Estimates, from a fitted model

For each compound: ML-estimated forbidden gap [eV]; ML-estimated enthalpy of formation from the elements [eV/atom]
Cu7Dy3Eu3Se11: 1.61 -1.36
GdHSe: 2.23 -1.57
Dy3Al0.425Ga0.075GeS7: 2.50 -1.75
InNaH4O4: 4.75 -1.41
Bi13Ag9S24: 0.66 -0.29
K3Li3Hf3H12N10: 3.38 -0.69
Cs3Zr2Bi0.25Sb4.75S18: 1.90 -0.79
Cu0.01Sn0.99Se2: 1.14 -0.42
Ge2Os: 0.38 -0.10
CoTe0.98W0.02O4: 2.47 -1.27
Nb0.94Ta0.06Cl5: 2.63 -1.39
Cs2Cd3Se4: 2.66 -1.00
GaVSO3: 2.37 -1.97
Na8Ti0.97Zr0.03As4: 0.84 -0.64
Ge0.9Sn0.1S: 1.51 -0.35
BaTaSe2N: 0.99 -1.49
Nb4I8O9: 1.38 -1.61
Cs2AgBi0.22Sb0.78Br6: 2.14 -1.23
Al0.64In0.13Ga0.0575B0.1725N: 4.34 -1.23
AsRuSi: 0.81 -0.47
Pd0.04Hg0.96S: 1.81 -0.25
Cs2S0.2Se0.8: 2.98 -1.28
PbIn4S7: 1.80 -0.69
Li0.06Ag0.94InSe2: 1.34 -0.48